Q: What does ML-HSE06 give for amorphous As67La33 oxide (remark: a learned potential made the glass)?
A: The estimated electronic gap counting tail states is 4.81 eV.

Task: estimate the ML-r2SCAN result for AlLaSiOx glass (Al:La:Si = 54:40:6) (remark: a learned potential made the glass).
Answer: estimated electronic gap counting tail states 4.17 eV